KBa₂Sr₄F₁₃ [P-3m1, No. 164] by ML-r2SCAN+rVV10 -> bulk elastic modulus 65 GPa
amorphous Y40B33Si27 oxide by ML-DFT (r2SCAN) (remark: a learned potential made the glass) -> zero-frequency dielectric constant 9.6
Sr₂SbBi [P2₁2₁2₁, No. 19], (001) slab by ML-r2SCAN+rVV10 -> ionization potential (IP) 3.10 eV
Nb₅Mn₂B₅ [Cmcm, No. 63] by ML-DFT (PBEsol) -> bulk resistivity at room temperature 41.9 uOhm cm
Y–La–W–Te–O glass (20.8 at.% Y, 6.1 at.% La, 6.1 at.% W, 2.9 at.% Te and 64.2 at.% O) by ML-r2SCAN with HSE06's shift (remark: a learned potential made the glass; this method failed a lab check) -> predicted Tauc gap 4.15 eV
As₂O₂S [R-3m, No. 166], (0001) slab by ML-r2SCAN+rVV10 -> ionization potential (IP) 5.71 eV
Sr₅Si₃F [I4/mcm, No. 140], neutral Sr vacancy, Sr-rich by ML-DFT (r2SCAN) -> formation enthalpy 1.96 eV
Cd₄Si₂O₇(OH)₂·H₂O [Imm2, No. 44] by ML-DFT (r2SCAN) -> average electron effective mass 0.38 m₀
film of Ag(001) on Ti-terminated aluminium diboride-type TiB₂(0001) by ML-r2SCAN+rVV10 (remark: this method failed a lab check) -> work of separation (WoS) 3.33 J/m²
As₂Se₃(010) covered by TiSe₂(0001) by ML-r2SCAN+rVV10 with HSE06 band edges (remark: this method failed a lab check) -> Ec − EF at the interface 1.55 eV
NiZrP glass (atomic ratio Ni:Zr:P = 81:10:9) by ML-DFT (r2SCAN) (remark: a learned potential made the glass) -> ΔEf -0.23 eV/atom
Mg5Si2N6 [C2/m] by ML-hybrid DFT (HSE06) -> predicted VBM–CBM gap 3.86 eV
Rh2Pt2O7 [Fd-3m], (100) surface, from the bulk band edges by ML-DFT (r2SCAN) -> ionization potential (IP) 5.78 eV
NiSi9Sn2 [P-4m2] by ML-r2SCAN, quasi-harmonic to first order -> average linear CTE at room temperature (r2SCAN) 5.8 ppm/K
1L MoS₂ contacted by Fe(110) by ML-r2SCAN+rVV10 -> rigid work of separation 1.63 J/m²
orthorhombic BiNbO₄, substitutional Sn on the Bi site by an ML model of the study of a defect (r2SCAN, against HSE06's band edges) (remark: further charges may be stable) -> defect formation enthalpy at mid-gap EF under the growth conditions most favourable to the defect 1.05 eV